* trigonal Mg₅O₉H₈ (#164): ML-HSE06 hybrid DFT electronic permittivity 2.5
* non-crystalline Co-Nb-Fe-Ta (21 at.% Nb, 20 at.% Fe and 7 at.% Ta, balance Co): ML-r2SCAN meta-GGA (remark: a learned potential made the glass) density 9.5 g/cm³
* BaCeO3 (Pm-3m), (210) surface: ML-r2SCAN meta-GGA surface energy 0.9 J/m2
* 1L-MoSe₂ supported on CoSi₂(111): ML-r2SCAN+rVV10 with HSE06 band edges (remark: this method failed a lab check) electron barrier 1.2 eV